Estimates, from a fitted model

# ML-estimated band gap [eV]; ML-estimated average atomic volume [Å³]; ML-estimated energy of formation [eV atom⁻¹]
KNaBaS2 = 3.6, 28.9, -1.7
Be2SnGe0.2Si0.8P4 = 1.8, 18.19, -0.35
K1.3Li11.7P4N10Cl3 = 5.0, 12.07, -1.2
orthorhombic Cs4Se12SiSn4 (Pca21, orthorhombic) = 2.0, 34.5, -0.8
Sr2Ce3As4O18 = 3.1, 14.30, -2.6
Ga0.95Al0.05As = 1.5, 22.7, -0.42
Al0.35Hf0.65N1.15 = 2.4, 11.24, -1.8
Mn0.05H30C35.95O6 = 2.0, 9.59, -0.08
Lu2Al2Ag2Br8O3 = 4.0, 25.7, -2.0
Hg0.97Cd0.03F2 = 4.2, 14.09, -1.6
AgGa5S8 = 2.9, 21.5, -0.8
trigonal Si0.9Ge0.1O2 (P3221, trigonal) = 8.1, 12.47, -3.0
Hg3K2S4 = 2.5, 26.3, -0.68
Pb0.4Ca0.3Sr0.3Mo0.95Se0.05O4 = 3.4, 14.23, -2.3
Cl3GaH3N = 5.5, 17.68, -0.9
In3S6Sm = 1.1, 22.0, -1.1
Co3F7Se = 4.1, 12.75, -2.0
CsPb0.12Sn0.88I3 = 1.3, 45.9, -1.0
Al2Ba3In5P3Sb6 = 0.54, 30.4, -0.59
Li2SnW0.1Te0.9O6 = 3.9, 10.67, -1.9
Ti0.75Ge0.25O2 = 3.2, 10.58, -2.9
Ni0.66Fe0.34O = 2.9, 9.53, -1.4
cubic La0.4Ga0.6As (F-43m, cubic) = 0.37, 23.3, -0.9
CsGeLaO4 = 5.4, 17.78, -2.7